Surrogate-model predictions

* Ir(001) on TaN-ended TaN(10−11) (tungsten carbide structure): estimated r²SCAN+rVV10 (remark: this method has passed no lab check, and failed one on pairs that react) work of separation (WoS) 4.65 J/m²
* Ti(0001) (P6₃/mmc) on Ni(110) (Fm-3m): estimated r²SCAN+rVV10 work of interfacial separation 5.82 J/m²